Values estimated by a neural network for possibly hypothetical materials

At the ML-r2SCAN level, amorphous SiScLaON (18.9 at.% Si, 17.7 at.% Sc, 1.9 at.% La, 49.8 at.% O and 11.7 at.% N) (remark: a learned potential made the glass) shows a form. energy of -2.92 eV atom⁻¹.
At the ML-r2SCAN+rVV10 level, amorphous lutetium lanthanum silicon oxide (Lu$_{0.59}$La$_{0.28}$Si$_{0.13}$O$_{1.565}$) (remark: a learned potential made the glass) shows an energy of formation from the elements of -3.65 eV atom⁻¹.